Estimates, from a fitted model

For each compound: ML-estimated bandgap [eV]; ML-estimated highest phonon frequency ω_max [cm⁻¹]; ML-estimated volume per atom V₀ [Å³]; ML-estimated melting point [K]
titanium tin oxide Ti0.1Sn0.9O2 3.9 798 11.73 1975
La3Ga0.9Bi0.1CuSe7 1.8 263 25.5 1473
calcium samarium cobalt oxide Ca3SmCoO6 2.3 621 12.61 2031
ZnIn2S3.2Te0.8 2.3 332 25.7 1303
Bi1.94Sb0.06Te3 0.17 137 33.7 860
TlYb(PS3)2 1.9 583 23.4 1081
Na3Ca6Tb3Ti4O20 4.2 779 13.29 1879
nickel iron nitride Ni0.8Fe0.2N2 (Pa-3, #205) 1.3 1180 8.93 1235
Li10Cd2Sb4S13 2.4 423 20.7 959
Ga2Mg3Ge3O12 5.3 869 10.28 1835
K3Nb2AsSe4.4Ge6.6 1.0 335 25.0 1090
Se0.98Te0.02 1.8 243 27.6 494
Cd0.2In2.4Ag0.4Te1.6S2.4 1.5 333 28.4 1136
copper manganese oxide Cu0.2Mn0.8O 2.1 492 10.88 1709
Al0.9In0.1P 2.5 458 21.0 2036
lithium indium chloride LiInCl4 (P21/c, #14) 5.1 384 24.8 604
Ge0.5Si0.5O2 6.8 1077 12.83 1429
Cu0.516Li1.204Cd1.16Sn0.99Se4 1.5 337 25.6 1019
ordered K0.5Rb2.5PSe4 2.5 448 33.6 880
Te0.92O0.08 0.50 304 32.1 644
Hg7.425Au0.075As4Cl6 1.8 286 25.7 591
AgAs(BaTe3)2 0.65 203 32.9 1006
vanadium silver iridium sulfide V3Ag2IrS6 0.41 413 16.57 1408
RbPb0.1Sn0.9AsS5 2.1 430 27.1 825
K3.5Na0.5TeO5 3.5 650 16.28 1244
Ag2Ga2SiS6 3.1 542 21.0 1139
GeHgCdSe4 1.6 278 26.2 1028
Ca2Cu2BS5 (C2/m, #12) 2.6 771 18.85 1225
Zn15Sb2Se6S12 2.3 347 21.7 1388
SnS0.97I0.03 1.2 277 24.8 1088
lanthanum samarium hydride La0.91Sm0.09H3 1.9 1558 11.16 1308
ZrSO4 5.2 1156 13.54 1346